Learned estimates of DFT results:

[ML-r2SCAN+rVV10] AlSiZnLaOx glass (Al:Si:Zn:La = 51:32:12:5) (remark: a learned potential made the glass): density = 3.25 g/cm³
[ML-r2SCAN meta-GGA] a-SiO2/a-HfO2 interface with Mo–Ge oxide interlayer (cation ratio 75:25) (remark: a learned potential made the glass; this method failed a lab check; the HfO2 is largely crystalline): threshold shift = -0.200 V